Estimates, from a fitted model

# ML-estimated elastic constant C33 [GPa]; ML-estimated Debye temperature θ_D [K]; ML-estimated thermal conductivity [W/(m K)]
MgPt2S3: 210 266 6.3
Hf10Sn12W3: 230 248 8.5
Ti0.94Ta0.06: 170 341 14.5
Mg0.9Mn0.1O2H2: 54 565 7.8
BaC3: 80 223 9.2
LuNi2B2N: 330 390 22.0
Li8TiO6 (R-3, #148): 180 769 3.99
SbNi2Br2C: 43 192 7.2
Nb2SnMo5: 380 386 26.9
BaCu2P2O8 (R-3, #148): 110 364 2.62
F2: 11 157 2.33
CeRhSi5: 230 422 8.3
W5GeB2: 450 404 19.7
MnClF: 70 302 2.47
LiNdF4: 150 373 4.09
Co0.98Re0.02O2H2: 65 437 5.7